Estimated by a model fitted to DFT

[surrogate HSE06 hybrid DFT] ferroelectric orthorhombic HfO2, H(i)-Zr(Hf) complex: pairing energy for Fermi energy at mid-gap (positive means attraction) = -0.02 eV
[surrogate r2SCAN meta-GGA] wurtzite BeO (P63mc, no. 186), W diffusing interstitially, doubly positive: migration barrier = 2.22 eV
[surrogate HSE06 hybrid DFT] diamond (C), K(C)-Ge(C) complex (remark: shallow levels aren't counted): (3-/2-) level's depth below the conduction band minimum = 0.39 eV
[surrogate r2SCAN meta-GGA] zinc-blende AlAs (F-43m, no. 216), Vac(As)-mediated Se(As) diffusion, net charge 0: migration barrier = 2.68 eV